Compound, Space group, Theory, Remark, Result
amorphous SiO₂/HfO₂ stack with an oxide layer whose cations are 75% actinium and 25% vanadium, -, ML-r²SCAN, a learned potential made the glass; this method failed a lab check; the HfO2 is largely crystalline, threshold shift -0.511 V
amorphous Si38As31Te31, -, ML-r2SCAN+rVV10, a learned potential made the glass, Young's modulus 31.1 GPa
orthorhombic TeOF₂, Imm2, ML-HSE06+D3, -, predicted band gap 5.26 eV
monoclinic Sr₂FeTeO₆, C2/m, ML-HSE, -, electronic permittivity 3.81
Zr10Sc2C7, P-3m1, ML-GGA-PBEsol, -, predicted band gap 0.00 eV
VH₂(111)/MgO₂H₂(0001) Schottky contact, -, ML-r2SCAN+rVV10 with HSE06 band edges, this method failed a lab check, electron barrier 4.86 eV
YPt3 on diamond(111), -, ML-r²SCAN, -, interface energy 3.62 J/m²
Nb₂B₃(111)/As₂Te₃(001) Schottky contact, -, ML-r2SCAN+rVV10 with HSE06 band edges, this method failed a lab check, electron barrier 0.18 eV